Machine-learning estimates, not calculations

| formula | method | remark | result |
|---|---|---|---|
| Pb$_3$O$_4$(100)/monoclinic HfO$_2$(11$\bar{1}$) interface | ML-estimated r²SCAN+rVV10 | - | separation work 1.14 J/m2 |
| NiAl(110) on a tugarinovite-type MoO$_2$(100) substrate | ML-estimated r²SCAN+rVV10 | this method has passed no lab check, and failed one on pairs that react | ideal work of separation (W$_{sep}$) 1.81 J/m2 |
| Ru(10$\bar{1}$0)/CdUO$_4$(010) interface | ML-estimated r²SCAN+rVV10 | this method failed a lab check: work of separation | separation work 1.65 J/m2 |
| CaO$_2$(001)/cubic CdS(110) interface | ML-estimated r²SCAN+rVV10 | - | separation work 0.44 J/m2 |
| FePt(101)/As$_2$Te$_3$(001) interface | ML-estimated r²SCAN+rVV10 | this method failed a lab check: work of separation | separation work 1.68 J/m2 |
| Cu$_3$Sn(100)/MoSi$_2$(110) interface | ML-estimated r²SCAN+rVV10 | - | separation work 2.59 J/m2 |
| P-3m1 Ta2C(10-10) on P21/c Ba2Bi2O5(100) | ML-estimated r²SCAN+rVV10 | this method failed a lab check: work of separation | separation work 2.25 J/m2 |
| Ta$_5$N$_6$(10$\bar{1}$0)/ZrSi$_2$(010) interface | ML-estimated r²SCAN+rVV10 | - | separation work 4.63 J/m2 |
| Al(110)/Cu$_2$MgSiSe$_4$(010) interface | ML-estimated r²SCAN+rVV10 | this method failed a lab check: work of separation | separation work 0.76 J/m2 |
| BaPd(010)/CdF$_2$(110) interface | ML-estimated r²SCAN+rVV10 | this method failed a lab check: work of separation | separation work 1.51 J/m2 |
| Hf$_2$S(0001)/Nb$_2$Se(001) interface | ML-estimated r²SCAN+rVV10 | - | separation work 2.65 J/m2 |
| Ba$_2$TiO$_4$(001)/Cu$_2$CdGeS$_4$(010) interface | ML-estimated r²SCAN+rVV10 | - | separation work 0.76 J/m2 |
| I4/m Zr5Te4(100) on Pm-3m LuMg(110) | ML-estimated r²SCAN+rVV10 | - | separation work 1.4 J/m2 |
| P63/mmc Mg(10-10) on P-6m2 LiPd(0001) | ML-estimated r²SCAN+rVV10 | - | separation work 2.69 J/m2 |
| Ti$_2$AlC(0001)/BaCO$_3$(100) interface | ML-estimated r²SCAN+rVV10 | this method failed a lab check: work of separation | separation work 1.52 J/m2 |
| AuSn(0001)/Rh(111) interface | ML-estimated r²SCAN+rVV10 | - | separation work 2.87 J/m2 |
| YbPd(110)/CdF$_2$(111) interface | ML-estimated r²SCAN+rVV10 | this method failed a lab check: work of separation | separation work 1.9 J/m2 |
| Ta(111)/Hf$_5$Si$_3$(0001) interface | ML-estimated r²SCAN+rVV10 | - | separation work 5.14 J/m2 |
| cubic ZnS(111)A/CdF$_2$(111) interface | ML-estimated r²SCAN+rVV10 | - | separation work 1.03 J/m2 |
| In(110)/NaHoS$_2$(10$\bar{1}$1) interface | ML-estimated r²SCAN+rVV10 | this method failed a lab check: work of separation | separation work 0.64 J/m2 |
| Ba(110) on a SiC(11$\bar{2}$0) (4H type) substrate | ML-estimated r²SCAN+rVV10 | this method failed its lab check | ideal work of separation (W$_{sep}$) 1.9 J/m2 |
| SrZn$_2$P$_2$(0001)/trigonal La$_2$O$_3$(01$\bar{1}$1) interface | ML-estimated r²SCAN+rVV10 | - | separation work 1.07 J/m2 |
| Ti(10$\bar{1}$1)/ZrSiSe(001) interface | ML-estimated r²SCAN+rVV10 | - | separation work 2.47 J/m2 |
| Pm-3m NiAl(110) on P63/mmc Mg(10-11) | ML-estimated r²SCAN+rVV10 | - | separation work 1.99 J/m2 |